(100) IrSiSe surface in P21/c, from the bulk band edges by ML-r2SCAN meta-GGA → ionization energy 5.63 eV